Machine-learning estimates, not calculations

Task: estimate the ML-estimated r2SCAN+rVV10 result for P63/mmc Cd(0001) on R-3 ZnGeO3(0001) (remark: this method failed a lab check: work of separation).
Answer: interfacial work of separation 0.78 J/m2

Q: What does ML-estimated r2SCAN+rVV10 give for CsCl-type HoMg(100) on grossite CaAl4O7(11-1) (remark: this method failed a lab check: work of separation)?
A: The interfacial work of separation is 2.81 J/m2.

Task: estimate the ML-estimated r2SCAN+rVV10 result for B1 ThSe(100) on tetragonal CdSnP2(110) (remark: this method failed a lab check: work of separation).
Answer: interfacial work of separation 1.41 J/m2

Q: What does ML-estimated r2SCAN+rVV10 give for hexagonal close-packed Os(0001) on CsCl-type ErMg(100)?
A: The interfacial work of separation is 3.84 J/m2.